## Na₃Cr(O₂)₄ (space group I-42m, no. 121)
ML-DFT (r2SCAN) results
electron mass (in the ab plane): 6.1 m_e

## Cs4RbKAs2 (space group P-6m2)
ML-r²SCAN+rVV10 results
electron mass (in the ab plane): 0.215 m_e

## LiBiTeS (space group P3m1)
ML-r²SCAN+rVV10 results
electron mass (in the ab plane): 0.180 m_e

## SrAlIO6 (space group P-31c)
ML-DFT (r2SCAN) results
electron mass (in the ab plane): 0.62 m_e

## BiMgF₆ (space group R-3, no. 148)
ML-DFT (r2SCAN) results
electron mass (in the ab plane): 1.97 m_e

## KRbMg₂Sb₂ (space group P4mm, no. 99)
ML-r²SCAN+rVV10 results
electron mass (in the ab plane): 0.233 m_e

## Li4Sc4TeSe3O4 (space group I41/amd)
ML-r²SCAN+rVV10 results
electron mass (in the ab plane): 0.51 m_e

## CsK₂Br₃ (space group P-3m1, no. 164)
ML-r²SCAN+rVV10 results
electron mass (in the ab plane): 0.38 m_e